Estimates only: a machine-learned model predicted what each named method would give, and no value below is a calculation or measurement. Some random noise has been added.

For reference, the ML-HSE06 neutral-pair binding energy for a pair of adjacent defects in germanium comprising one Bi atom in place of a host Ge atom and the Mn interstitial is about 0.3 eV.
[ML-HSE06] The binding energy (drop in energy from two distant neutral defects to one neutral pair) for SiGe (F-43m) containing In on the Ge sublattice and a single F atom replacing Ge as nearest neighbours is 1.5 eV.
Within ML-HSE06, the incremental interstitial binding energy for an interstitial W atom added to the PV complex in germanium (remark: all defects neutral) comes to 3.7 eV.
In the ML-HSE06 description of germanium containing interstitial H attached to a single Al3V defect, the sequential binding energy (energy with which the preformed neutral cluster holds one further neutral interstitial) is 2.1 eV.
We consider the vacancy-dopant cluster Te4V in Ge (Fd-3m) with a single Ag interstitial attached, for which the ML-HSE06 incremental binding energy (separate cluster and interstitial minus the combined complex, all neutral) is 1.5 eV.
ML-HSE06 predicts the pair binding strength (energy by which the neutral pair lies below its separate neutral constituents) for the 1NN complex of Fe on a host lattice site with one Cu atom in an interstitial position in silicon to be about 1.8 eV.
In ML-HSE06, the incremental binding energy (separate cluster and interstitial minus the combined complex, all neutral) associated with interstitial Al held at a vacant site bordered by one Zn in substitutional positions in germanium is 4.6 eV.
For the attachment energy (one extra neutral interstitial joining a neutral cluster, positive if bound) for a single Cu interstitial held at a dopant-vacancy complex of composition Ga2V in silicon, the ML-HSE06 value is 2.8 eV.
What does ML-HSE06 give for the interstitial detachment energy (cost of moving the added interstitial far from the cluster, all species neutral) of the complex formed when an interstitial B atom joins a vacancy with two Mg on neighbouring lattice sites in silicon? about 3.7 eV.
Q: What is the ML-HSE06 complex binding energy (sum of the two neutral formation energies minus that of the neutral pair) for the Cu-on-Ge substitution as a nearest neighbour of a single F interstitial in germanium? A: about 0.9 eV.
The ML-HSE06 number for the pair dissociation energy (energy needed to split the neutral pair into isolated neutral defects) of Ge with Se on the Ge sublattice sitting right next to one P atom in place of a host Ge atom is 0.86 eV.
The ML-HSE06 value of the defect binding energy (pair and separate parts all uncharged, positive means bound) for the first-neighbour pair formed by a single Mo interstitial and the Ta interstitial in germanium is 1.92 eV.
